Surrogate-model predictions

Compound; System; Method; Neutral complex dissociation energy [eV]
4H-SiC; Ag on the C site next to interstitial N; estimated HSE06; 1.77